Predictions of a model fitted to DFT for real and hypothetical materials.

With ML-r2SCAN+U+rVV10, we obtain for NH₄IrPO₄·H₂O (Pnma, orthorhombic) a hole mass of 4.9 m_e.
Calculations on PdTe on a c-BN(110) substrate with ML-r2SCAN with HSE06 band edges (remark: this method failed a lab check) yield an electron barrier of 2.84 eV.
With ML-r2SCAN with HSE06 band edges, we obtain for HfCo₂ on a ZnO(10-10) substrate (remark: this method failed a lab check) an electron barrier of -0.28 eV.
Calculations on the (100) face of DyZr₂C₂ (Fddd, orthorhombic) with ML-r²SCAN yield a work function of 3.13 eV.